Properties predicted by machine learning for known or invented materials (not first-principles results):

Task: estimate the ML-r2SCAN+rVV10 with HSE06 band edges result for a monoclinic Nb2O5 (111)/cubic Lu2O3 (100) junction.
Answer: valence offset (film less substrate) -0.60 eV